These calculated values have been blurred a little, so none is exact

crystal  space group  system  functional  remark  result
CdTe  -  (In_Cd + Va_Cd) complex  approximate HSE06  -  Eb for neutral pair from neutral constituents (energy cost of separating the pair) 1.48 eV
HfZrO4  Pc, monoclinic  (La_Hf + Ti_Hf) complex, long-range-ordered alloy  approximate HSE06  -  (-/2-) CTL above the VBM 4.03 eV
2H-MoS2  P63/mmc, hexagonal  (Va_Mo + Va_Mo) complex  approximate HSE06  v_Mo–v_Mo(-3) may not be converged; v_Mo–v_Mo can rearrange into a lower defect  Eb for Va_Mo[2-] + Va_Mo[-] → (Va_Mo–Va_Mo)[3-] (energy cost of separating the pair) 1.82 eV
monoclinic ZrO2  -  Au_i diffusion, charge state -1  approximate HSE06  The r2SCAN search in 96 sites also met a path whose top is at only about 1.3 eV  migration barrier in the (1 0 0) plane 1.81 eV
hafnon (HfSiO4)  -  (P_Si + Ti_Hf) complex  approximate HSE06  P_Si–Ti_Hf(-5) may not be converged; some electrons of P_Si(-3) may be the host's own  Eb for P_Si[3-] + Ti_Hf[2-] → (P_Si–Ti_Hf)[5-] (energy cost of separating the pair) -0.37 eV
β-Ga2O3  -  (F_O + Ge_Ga) complex  approximate HSE06  -  Eb for Fermi level at the host's own trapped hole's level (energy cost of separating the pair) -0.51 eV
bixbyite In2O3  -  (W_In + Zn_In) complex  approximate HSE06  -  Eb for Fermi level at the conduction band minimum (energy cost of separating the pair) 0.98 eV
4H-SiC  P63mc  C on Si's site next to Mg on Si's site  approximate HSE06  -  (+/0) CTL above the VBM 0.72 eV
wurtzite GaN  P63mc  F on N's site next to Mn on Ga's site  approximate HSE06  -  Eb for F_N[0] + Mn_Ga[-] → (F_N–Mn_Ga)[-] (energy cost of separating the pair) 1.25 eV
β-Si3N4  -  (C_Si + Va_Si) complex  approximate HSE06  the host may rearrange around C_Si–v_Si(-2); C_Si–v_Si can rearrange into a lower defect; v_Si can rearrange into a lower defect  Eb for C_Si[0] + Va_Si[2-] → (C_Si–Va_Si)[2-] (energy cost of separating the pair) 1.52 eV
HfO2  Pca21  N on O's site next to a vacancy of O  approximate HSE06  a level of N_O–v_O may be missing  acceptor ionization energy (0/-) 3.91 eV
WC-type TaN  -  manganese–vacancy pair moving on the tantalum sublattice  approximate r2SCAN  -  migration barrier in the (0 0 1) plane 3.28 eV
GaAs  -  (C_As + In_Ga) complex  approximate HSE06  -  Eb for neutral pair from neutral constituents (energy cost of separating the pair) -0.1 eV
Si  -  (S_Si + Ni_i) complex  approximate HSE06  -  donor ionization energy (+/0) 0.51 eV
InP  -  (Si_In + Va_In) complex  approximate HSE06  Si_In–v_In can rearrange into a lower defect; v_In can rearrange into a lower defect  Eb for Si_In[+] + Va_In[-] → (Si_In–Va_In)[0] (energy cost of separating the pair) 0.74 eV
cubic diamond (C)  -  (Al_C + C_i) complex  approximate HSE06  -  Eb for Al_C[-] + C_i[+] → (Al_C–C_i)[0] (energy cost of separating the pair) 2.5 eV
α-Al2O3  R-3c  N on O's site next to N on O's site  approximate HSE06  -  Eb for Fermi level in the middle of the gap (energy cost of separating the pair) -0.64 eV
Au  -  cobalt–vacancy pair moving on the gold sublattice  approximate r2SCAN  -  E_mig for 3D diffusion 0.35 eV
zircon-type ZrSiO4  -  Co_i diffusion, charge state +3  approximate HSE06  At the highest saddle the closed shell isn't the lowest electronic state; If the spin changes on the way, to 4 unpaired electrons, the barrier in r2SCAN could be as low as 1.07 eV; If the spin changes on the way, to 4 unpaired electrons, the barrier in HSE06 could be as low as 0.86 eV; If the spin changes on the way, to 2 unpaired electrons, the barrier in r2SCAN in the smaller cell could be as low as 1.23 eV  barrier to migration in the [0 0 1] direction 2.11 eV
MgO  -  (Li_Mg + N_O) complex  approximate HSE06  -  (3+/0) CTL above the VBM 1.77 eV
α-quartz SiO2  -  (Ge_Si + P_Si) complex  approximate HSE06  the host may rearrange around Ge_Si–P_Si(-1)  Eb for Fermi level at the conduction band minimum (energy cost of separating the pair) 0.79 eV
ordered zinc-blende InGaAs2  -  Sn_i diffusion, charge state +2  approximate r2SCAN  In r2SCAN a form with the displaced host atom further from the guest, or the host further rearranged, lies up to 0.1 eV below the lowest compact form  migration barrier in the (0 0 1) plane 0.93 eV
hexagonal La2O3  -  Si_i diffusion, charge state 0  approximate r2SCAN  -  migration barrier in the (0 0 1) plane 0.67 eV
sinoite (Si2N2O)  -  (B_Si + O_N) complex  approximate HSE06  -  (+/0) CTL above the VBM 0.16 eV